Q: What does ML-DFT-r2SCAN give for Ni2Rh6Pd (space group C2/m)?
A: The intraband plasma frequency is 4.65 eV.

Task: estimate the ML-DFT-r2SCAN result for Sr6Ni3Os4Rh2 (space group C2/m, no. 12).
Answer: intraband plasma frequency 2.51 eV

Q: What does ML-DFT-r2SCAN give for CsAlSi (space group P4/nmm, no. 129)?
A: The intraband plasma frequency is 1.84 eV.

Task: estimate the ML-DFT-r2SCAN result for Sr2Zn3In4Si (space group P-4m2, no. 115).
Answer: intraband plasma frequency 4.45 eV

Task: estimate the ML-DFT-r2SCAN result for MgAuNi (space group Imma, no. 74).
Answer: intraband plasma frequency 4.64 eV

Q: What does ML-DFT-r2SCAN give for Nb2PtFe (space group Pmmm, no. 47)?
A: The intraband plasma frequency is 5.20 eV.

Task: estimate the ML-DFT-r2SCAN result for Ti5Ru4Ag (space group P4/mmm, no. 123).
Answer: intraband plasma frequency 3.28 eV

Task: estimate the ML-DFT-r2SCAN result for NiCuAu2 (space group Cmmm, no. 65).
Answer: intraband plasma frequency 5.88 eV

Q: What does ML-DFT-r2SCAN give for HfMn3Ir12 (space group P4/mmm, no. 123)?
A: The intraband plasma frequency is 4.61 eV.

Task: estimate the ML-DFT-r2SCAN result for La3Lu5Pd4 (space group Pmm2, no. 25).
Answer: intraband plasma frequency 2.29 eV

Q: What does ML-DFT-r2SCAN give for Mg3Ag4Ga4 (space group C2/m, no. 12)?
A: The intraband plasma frequency is 5.95 eV.

Task: estimate the ML-DFT-r2SCAN result for Sc15Ag6Pd4Ru15 (space group R-3, no. 148).
Answer: intraband plasma frequency 2.61 eV